Estimated by a model fitted to DFT

According to estimated HSE06, K on the Hf sublattice with Ca substituting for Hf as its nearest neighbour in monoclinic HfO2 has a binding energy when E_F lies at the conduction band's bottom of -1 eV.

At the ML-estimated HSE06 level, C on Ga's site next to Zn on Ga's site in beta-Ga2O3 [C2/m] (remark: shallow levels aren't counted) shows a (+1/0) level measured from the valence band maximum of 1.08 eV.

At the ML-HSE06 level, the nearest-neighbour configuration of Te substituting for N and Li on the Ga sublattice in wurtzite GaN (remark: shallow levels aren't counted) shows a E(+1/0) − E_VBM of 1.1 eV.

According to ML-estimated HSE06, La occupying one Zr site and the Be-on-Hf substitution on neighbouring sites in Hf0.5Zr0.5O2 in hafnia's polar orthorhombic form, with Hf and Zr in alternate (001) planes has a complex binding energy, Be_Hf(-2) + La_Zr(-1) → Be_Hf–La_Zr(-3) of 0.25 eV.